Formula	Method	Remark	Formation energy [eV/atom]
glassy Sb14Te75Se11 (at.%)	ML-r2SCAN+rVV10	a learned potential made the glass	0.06
a-W40Mo24Si36 (at.%)	ML-r2SCAN	a learned potential made the glass	0.03
a-Fe63Co16Zr14B7 (at.%)	ML-r2SCAN	a learned potential made the glass	0.03
amorphous Ge10S47Te43	ML-r2SCAN+rVV10	a learned potential made the glass	0.02
a-Zr78Al22 (at.%)	ML-r2SCAN	a learned potential made the glass	-0.11
glassy Al0.63Hf0.25B0.12O1.438N0.125	ML-r2SCAN+rVV10	a learned potential made the glass	-3.11
a-Co56Ti17Ta16Cr11 (at.%)	ML-r2SCAN	a learned potential made the glass	0.04
glassy Ag17As19Te26S38 (at.%)	ML-r2SCAN+rVV10	a learned potential made the glass	0.01
glassy (Al2O3)0.74(Na2O)0.26	ML-r2SCAN+rVV10	a learned potential made the glass	-3.03
amorphous Sn51Zn29Te20 oxide	ML-r2SCAN+rVV10	a learned potential made the glass	-1.63
amorphous Ta68Ca32 oxide	ML-r2SCAN+rVV10	a learned potential made the glass	-3.16
glassy (SnO2)0.763(In2O3)0.156(ZnO)0.081	ML-r2SCAN+rVV10	a learned potential made the glass	-1.74
amorphous Ga5Sr95	ML-r2SCAN+rVV10	a learned potential made the glass	0.02
amorphous Y76Ca24 oxide	ML-r2SCAN+rVV10	a learned potential made the glass	-3.62
amorphous Nb56Ti29Ta9Ba6 oxide	ML-r2SCAN+rVV10	a learned potential made the glass	-3.03
glassy As22Se32S46 (at.%)	ML-r2SCAN+rVV10	a learned potential made the glass	0.03
glassy In15Te57S28 (at.%)	ML-r2SCAN+rVV10	a learned potential made the glass	-0.14
glassy (TeO2)0.51(TiO2)0.49	ML-r2SCAN+rVV10	a learned potential made the glass	-2.14
glassy Ga15Ge20Te65 (at.%)	ML-r2SCAN+rVV10	a learned potential made the glass	-0.07
glassy (HfO2)0.65(MgO)0.22(WO3)0.13	ML-r2SCAN+rVV10	a learned potential made the glass	-3.34
glassy (Ta2O5)0.525(TiO2)0.262(Ga2O3)0.115(ZrO2)0.098	ML-r2SCAN+rVV10	a learned potential made the glass	-2.99
amorphous Sn25Ga17Bi58	ML-r2SCAN+rVV10	a learned potential made the glass	0.09
amorphous Ca65Ti22Y13	ML-r2SCAN	a learned potential made the glass	0.20
glassy Ge26Sb13Se61 (at.%)	ML-r2SCAN+rVV10	a learned potential made the glass	-0.19